Neural-network predictions (not calculations):

compound, symmetry, functional, remark, highest-frequency Γ mode without LO–TO splitting [cm^-1]
BaAg2F4 (barium silver fluoride), "I4_1/a, tetragonal", ML-r2SCAN, without LO-TO splitting, 359